{"compound": "Hf2Se9", "space_group": "C2/c", "method": "ML-r2SCAN+rVV10", "isochoric specific heat at 298 K [J/(g K)]": 0.24}
{"compound": "BaGaGe2Mg", "space_group": "I-4m2", "method": "ML-r2SCAN", "hydrostatic bulk modulus [GPa]": 48}